Estimates from a network trained on simulations (not calculations):

When InSiSbSe glass (atomic ratio In:Si:Sb:Se = 31:13:39:17) is calculated with ML-r2SCAN with HSE06's shift (remark: a learned potential made the glass; this method failed a lab check), the predicted Tauc optical gap is 0.3 eV.